Machine-learning estimates, not calculations

I4/mmm Ca4P2O(110) on Fdd2 Ba3P4(010) by estimated r²SCAN+rVV10 → work of separation (WoS) 1 J/m^2
Cr(110)–Bi2O3(010) (bismite structure) interface by estimated r²SCAN+rVV10 (remark: this method failed a lab check: a work of adhesion's change between two substrates) → interfacial cleavage energy 1.7 J/m^2
Cmcm TaB(010) on Im-3m Cr(110) by estimated r²SCAN+rVV10 → work of separation (WoS) 4.9 J/m^2
Ba2ZnSb2(110) (Ibam)/AgInS2(101) (I-42d) interface by estimated r²SCAN+rVV10 → work of separation (WoS) 0.9 J/m^2
PtSb(10-11) (P63/mmc)/TaRu(111) (P4/mmm) interface by estimated r²SCAN+rVV10 → work of separation (WoS) 3.6 J/m^2
AuSn(0001) (P63/mmc)/Na2Te(111) (Fm-3m) interface by estimated r²SCAN+rVV10 (remark: this method failed a lab check: work of separation) → work of separation (WoS) 0.7 J/m^2
Ru(0001) (P63/mmc)/HfSe2(0001) (P-3m1) interface by estimated r²SCAN+rVV10 (remark: this method failed a lab check: work of separation) → work of separation (WoS) 1.3 J/m^2
ZrH2(101) (I4/mmm)/YGe(010) (Cmcm) interface by estimated r²SCAN+rVV10 → work of separation (WoS) 2 J/m^2
Na(110) (Im-3m)/IrO2(110) (P42/mnm) interface by estimated r²SCAN+rVV10 → work of separation (WoS) 2.5 J/m^2
Fm-3m Co2FeAl(111) on Fd-3m LaRh2(111) by estimated r²SCAN+rVV10 → work of separation (WoS) 3.1 J/m^2
HoRh(111) (Pm-3m)/MoO2(10-1) (P21/c) interface by estimated r²SCAN+rVV10 → work of separation (WoS) 2.4 J/m^2
La(0001) (P63/mmc)/ScAlN2(010) (Pmc21) [wurtzite (10-10)] interface by estimated r²SCAN+rVV10 (remark: this method failed a lab check: work of separation) → work of separation (WoS) 2.1 J/m^2
Nb3S4(10-10) (P63/m)/YScO3(100) (Pnma) interface by estimated r²SCAN+rVV10 (remark: this method failed a lab check: work of separation) → work of separation (WoS) 1.5 J/m^2
NbO(100) (Pm-3m)/NbIr3(100) (Pm-3m) interface by estimated r²SCAN+rVV10 → work of separation (WoS) 5.4 J/m^2
RuSi(100) (P213)/TbN(100) (Fm-3m) interface by estimated r²SCAN+rVV10 → work of separation (WoS) 2.8 J/m^2
Cmcm YGe(010) on F-43m ZnTe(110) by estimated r²SCAN+rVV10 (remark: this method failed a lab check: work of separation) → work of separation (WoS) 1.1 J/m^2
LaRh2(100) (Fd-3m)/Ta3N5(110) (Cmcm) interface by estimated r²SCAN+rVV10 (remark: this method failed a lab check: work of separation) → work of separation (WoS) 2.6 J/m^2
BaAg2(112) (Imma)/Ag2BaGeS4(110) (I-42m) interface by estimated r²SCAN+rVV10 (remark: this method failed a lab check: work of separation) → work of separation (WoS) 1.6 J/m^2
R-3m RbHoS2(0001) on Cmcm Ta3N5(001) by estimated r²SCAN+rVV10 → work of separation (WoS) 0.5 J/m^2
P63/mmc Hf3Al3C5(0001) on I41/amd YPO4(100) by estimated r²SCAN+rVV10 (remark: this method failed a lab check: work of separation) → work of separation (WoS) 1.6 J/m^2
TaSi2(0001) (P6422)/FeP2(101) (Pnnm) interface by estimated r²SCAN+rVV10 (remark: this method failed a lab check: work of separation) → work of separation (WoS) 3.4 J/m^2
YZn(100) (Pm-3m)/ZnAs2(100) (P21/c) interface by estimated r²SCAN+rVV10 (remark: this method failed a lab check: work of separation) → work of separation (WoS) 2.3 J/m^2
Be(0001)–SrF2(111) (fluorite structure) interface by estimated r²SCAN+rVV10 (remark: this method failed a lab check: a work of adhesion's change between two substrates) → interfacial cleavage energy 0.5 J/m^2
TiAl3(112) (I4/mmm)/CuBr(110) (F-43m) interface by estimated r²SCAN+rVV10 (remark: this method failed a lab check: work of separation) → work of separation (WoS) 1.3 J/m^2
PbTiO3(100) (P4mm)/SrSnO3(001) (Pnma) interface by estimated r²SCAN+rVV10 → work of separation (WoS) 1.6 J/m^2
VIr3(110) (Pm-3m)/TmIn3(110) (Pm-3m) interface by estimated r²SCAN+rVV10 → work of separation (WoS) 3.8 J/m^2
Yb(111) (Fm-3m)/AgCl(100) (Fm-3m) interface by estimated r²SCAN+rVV10 (remark: this method failed a lab check: work of separation) → work of separation (WoS) 1.6 J/m^2
TbZn(100) (Pm-3m)/ThTe(100) (Pm-3m) interface by estimated r²SCAN+rVV10 → work of separation (WoS) 2.5 J/m^2
Pb(001)–VC(110) (rock salt structure) interface by estimated r²SCAN+rVV10 (remark: this method has passed no lab check, and failed one on pairs that react) → interfacial cleavage energy 1.7 J/m^2
Mo3Si(110) (Pm-3n)/BaZrO3(110) (Pm-3m) interface by estimated r²SCAN+rVV10 (remark: this method failed a lab check: work of separation) → work of separation (WoS) 1.9 J/m^2
Ca(111)–Pd-terminated PdCoO2(0001) (delafossite structure) interface by estimated r²SCAN+rVV10 (remark: this method has passed no lab check, and failed one on pairs that react) → interfacial cleavage energy 3.5 J/m^2
Cu(111)–BeO(10−10) (wurtzite structure) interface by estimated r²SCAN+rVV10 (remark: this method failed a lab check: a work of adhesion's change between two substrates) → interfacial cleavage energy 0.7 J/m^2